{"compound": "zirconium disilicide (010) (Cmcm)/aluminum antimonide (110) (F-43m)", "method": "ML-r2SCAN+rVV10 with HSE06 band edges", "remark": "this method failed a lab check", "Schottky barrier Φn [eV]": 1.08}
{"compound": "platinum(111) (Fm-3m)/zinc antimonate (101) (P42/mnm), fit 2", "method": "ML-r2SCAN+rVV10 with HSE06 band edges", "remark": "this method failed a lab check", "Schottky barrier Φn [eV]": 0.35}
{"compound": "LaNi2(111) (Fd-3m)/strontium selenide (100) (Fm-3m)", "method": "ML-r2SCAN+rVV10 with HSE06 band edges", "remark": "this method failed a lab check", "Schottky barrier Φn [eV]": 0.34}
{"compound": "lead(111) (Fm-3m)/barium stannate (110) (Pm-3m)", "method": "ML-r2SCAN+rVV10 with HSE06 band edges", "remark": "this method failed a lab check", "Schottky barrier Φn [eV]": -0.42}
{"compound": "thorium mononitride (100) (Fm-3m)/potassium telluride (111) (Fm-3m)", "method": "ML-r2SCAN+rVV10 with HSE06 band edges", "remark": "this method failed a lab check", "Schottky barrier Φn [eV]": -0.08}
{"compound": "Gd2BiO2(001) (I4/mmm)/barium orthovanadate (0001) (R-3m)", "method": "ML-r2SCAN+rVV10 with HSE06 band edges", "remark": "this method failed a lab check; 4f levels left out", "Schottky barrier Φn [eV]": 0.35}
{"compound": "niobium diselenide (0001) (P63/mmc)/silicon(100) (Fd-3m)", "method": "ML-r2SCAN+rVV10 with HSE06 band edges", "remark": "this method failed a lab check", "Schottky barrier Φn [eV]": 0.37}
{"compound": "yttrium disilicide (001) (I41/amd)/boron phosphide (110) (F-43m)", "method": "ML-r2SCAN+rVV10 with HSE06 band edges", "remark": "this method failed a lab check", "Schottky barrier Φn [eV]": 1.22}
{"compound": "PtCoO2(01-12) (R-3m)/HZO(001) (P-1) [baddeleyite (001)]", "method": "ML-r2SCAN+rVV10 with HSE06 band edges", "remark": "this method failed a lab check", "Schottky barrier Φn [eV]": 2.28}
{"compound": "niobium nitride (100) (Fm-3m)/magnesium phosphide (110) (Ia-3)", "method": "ML-r2SCAN+rVV10 with HSE06 band edges", "remark": "this method failed a lab check", "Schottky barrier Φn [eV]": 0.47}
{"compound": "Ti5Si4(001) (P41212)/zinc indium selenide (001) (I-4), fit 2", "method": "ML-r2SCAN+rVV10 with HSE06 band edges", "remark": "this method failed a lab check", "Schottky barrier Φn [eV]": 0.48}
{"compound": "titanium digermanide (111) (Fddd)/silver aluminum sulfide (101) (I-42d)", "method": "ML-r2SCAN+rVV10 with HSE06 band edges", "remark": "this method failed a lab check", "Schottky barrier Φn [eV]": 1.58}
{"compound": "tantalum nitride (100) (Fm-3m)/CaTa4O11(10-12) (P6322)", "method": "ML-r2SCAN+rVV10 with HSE06 band edges", "remark": "this method failed a lab check", "Schottky barrier Φn [eV]": 0.78}
{"compound": "Pm-3m Sr3SnO(100) on R-3m TlSbTe2(10-14)", "method": "ML-r2SCAN+rVV10 with HSE06 band edges", "remark": "this method failed a lab check", "Schottky barrier Φn [eV]": -0.21}
{"compound": "trinickel boride (001) (Pnma)/Ag2ZnSiO4(010) (Pc)", "method": "ML-r2SCAN+rVV10 with HSE06 band edges", "remark": "this method failed a lab check", "Schottky barrier Φn [eV]": 0.33}
{"compound": "BaNb7O9(001) (P4/mmm)/thulium oxysulfide (0001) (P-3m1)", "method": "ML-r2SCAN+rVV10 with HSE06 band edges", "remark": "this method failed a lab check; 4f levels left out", "Schottky barrier Φn [eV]": 1.42}
{"compound": "Pm-3m TmIn3(100) on Cmc21 Ge2ON2(110)", "method": "ML-r2SCAN+rVV10 with HSE06 band edges", "remark": "this method failed a lab check; 4f levels left out", "Schottky barrier Φn [eV]": 1.07}
{"compound": "gold(111) (Fm-3m)/OsAl2(001) (I4/mmm)", "method": "ML-r2SCAN+rVV10 with HSE06 band edges", "remark": "this method failed a lab check", "Schottky barrier Φn [eV]": 0.55}
{"compound": "P-6m2 WN(10-10) on Ia-3 La2O3(110)", "method": "ML-r2SCAN+rVV10 with HSE06 band edges", "remark": "this method failed a lab check", "Schottky barrier Φn [eV]": 1.76}
{"compound": "tantalum nitride (11-20) (P-62m)/In6WO12(0001) (R-3)", "method": "ML-r2SCAN+rVV10 with HSE06 band edges", "remark": "this method failed a lab check", "Schottky barrier Φn [eV]": 0.59}
{"compound": "cobalt disilicide (110) (Fm-3m)/boron nitride (0001) (P63/mmc), fit 2", "method": "ML-r2SCAN+rVV10 with HSE06 band edges", "remark": "this method failed a lab check", "Schottky barrier Φn [eV]": 3.52}
{"compound": "Fm-3m Ac(111) on I41/amd TiO2(101)", "method": "ML-r2SCAN+rVV10 with HSE06 band edges", "remark": "this method failed a lab check", "Schottky barrier Φn [eV]": 0.09}
{"compound": "indium(110) (I4/mmm)/CuBSe2(110) (I-42d)", "method": "ML-r2SCAN+rVV10 with HSE06 band edges", "remark": "this method failed a lab check", "Schottky barrier Φn [eV]": 1.45}
{"compound": "yttrium disilicide (101) (I41/amd)/MgTe2O5(010) (Pbcn)", "method": "ML-r2SCAN+rVV10 with HSE06 band edges", "remark": "this method failed a lab check", "Schottky barrier Φn [eV]": 1.33}
{"compound": "FeCo(110) (Pm-3m)/lanthanum gallate (100) (Pnma)", "method": "ML-r2SCAN+rVV10 with HSE06 band edges", "remark": "this method failed a lab check", "Schottky barrier Φn [eV]": 1.79}
{"compound": "copper(100) (Fm-3m)/barium zinc fluoride (110) (Cmc21)", "method": "ML-r2SCAN+rVV10 with HSE06 band edges", "remark": "this method failed a lab check", "Schottky barrier Φn [eV]": 2.78}
{"compound": "Ni3Sn4(100) (C2/m)/indium arsenide (110) (F-43m)", "method": "ML-r2SCAN+rVV10 with HSE06 band edges", "remark": "this method failed a lab check", "Schottky barrier Φn [eV]": -0.24}
{"compound": "palladium(111) (Fm-3m)/ZnPtF6(11-20) (R-3)", "method": "ML-r2SCAN+rVV10 with HSE06 band edges", "remark": "this method failed a lab check", "Schottky barrier Φn [eV]": 0.88}
{"compound": "P-6m2 WN(10-12) on Ia-3 Lu2O3(110), fit 3", "method": "ML-r2SCAN+rVV10 with HSE06 band edges", "remark": "this method failed a lab check", "Schottky barrier Φn [eV]": 1.64}
{"compound": "YGa2(10-11) (P6/mmm)/cadmium sulfide (110) (F-43m)", "method": "ML-r2SCAN+rVV10 with HSE06 band edges", "remark": "this method failed a lab check", "Schottky barrier Φn [eV]": -0.02}
{"compound": "iron(111) (Im-3m)/Bi2In4S9(001) (P21/m)", "method": "ML-r2SCAN+rVV10 with HSE06 band edges", "remark": "this method failed a lab check", "Schottky barrier Φn [eV]": 0.39}
{"compound": "neodymium monosulfide (100) (Fm-3m)/Cu2MgSiS4(110) (Pmn21)", "method": "ML-r2SCAN+rVV10 with HSE06 band edges", "remark": "this method failed a lab check; 4f levels left out", "Schottky barrier Φn [eV]": 0.65}